Machine-learning estimates for known or invented materials (not calculations):

Q: What does ML-r²SCAN give for a NbH2 contact on ZnO(0001)?
A: The interface energy is -1.7 J/m².